Machine-learning estimates, not calculations

An interstitial N atom next to the N_i defect in monoclinic HfO2 [P21/c] was studied in ML-predicted HSE06 (remark: shallow levels aren't counted), where its ε(0/-2) − E_V equals 3.18 eV. Within ML-HSE06, substitutional Al on the N site immediately neighbouring a single Sc atom replacing Al in wurtzite AlN [P63mc] (remark: shallow levels aren't counted) is found to have a transition level for +4/+3 relative to the VBM of 1.72 eV.